Estimated by a model fitted to DFT

With estimated r2SCAN+rVV10, we obtain for Nd2O3(0001) on top of ZnSiAs2(110) a work of separation per unit area of 0.99 J m-2.
With estimated r2SCAN+rVV10, we obtain for V6Si5(010) on top of ScAlO3(100) (remark: this method failed a lab check: work of separation) a work of separation per unit area of 2.06 J m-2.